Neither calculated nor measured, every value below is a machine-learned model's estimate of what the named method would find. Some random noise has been added.

Next is the vacancy-Cd pair ($\mathrm{V_{N}}$–$\mathrm{Cd_{Al}}$) in aluminum nitride, where surrogate HSE06 puts the binding energy for neutral pair from neutral constituents (energy released on pairing) at about 5.4 eV.
Next is In substituting for Si at the junction of NbGe2 and Si (001) (remark: an idealized interface), where surrogate r²SCAN puts the interface segregation energy (referenced to the dopant inside the semiconductor, negative if the best interface site attracts it) at about -1.3 eV.
Question: For diamond-cubic Ge (Fd3̄m) containing interstitial Pd attached to a monovacancy with two As substituted in its first shell, what is the attachment energy (one extra neutral interstitial joining a neutral cluster, positive if bound) in surrogate HSE06? Answer: about 2.8 eV.
Method: surrogate HSE06; property: binding energy (positive if they attract) (between neutral defects); structure: the Mn-Bi pair (Mn_i–Bi_Ga) in CuAu-I ordered In0.5Ga0.5As (P-4m2, ordered alloy structure); value: about 0.7 eV.
For a Sb dopant on a N site complexed with a Pt dopant on a B site (Sb_N–Pt_B) in c-BN, the surrogate HSE06 Eb (neutral defects, energy released on pairing) is about 1.21 eV.
Checked the surrogate HSE06 binding energy of the complex (isolated defects minus complex) for neutral defects for a substitutional boron impurity paired with a substitutional cobalt impurity in Si and got about -0.29 eV.
With surrogate HSE06, the binding energy (positive if they attract) (between neutral defects) for a defect pair of a nickel-for-silicon substitution and a hafnium-for-nitrogen substitution in sinoite (disilicon dinitride oxide) is 5.8 eV.
When a defect pair of Zn in an interstitial position and substitutional Cu (Zn_{i}–Cu_{Ge}) in diamond-cubic Ge is treated with surrogate HSE06, the binding energy of the complex for neutral pair from neutral constituents (energy released on pairing) is 2.3 eV.
Surrogate HSE06 binding energy (neutral defects, > 0 is attractive) for the N–Nb complex (N_Ge–Nb_i) in zinc-blende SiGe (modeled as an ordered alloy): 1.8 eV.
The short answer is that the surrogate HSE06 incremental interstitial binding energy for a vacancy decorated with three Sn on adjacent substitutional sites in diamond cubic Si (Fd-3m, #227) after capturing an interstitial W atom (remark: all defects neutral) is about 2.2 eV.
Here the bulk-to-interface segregation energy for the YRh2/Si (001) interface with the Na interstitial (remark: an idealized interface) is given by surrogate r²SCAN as -1.51 eV.
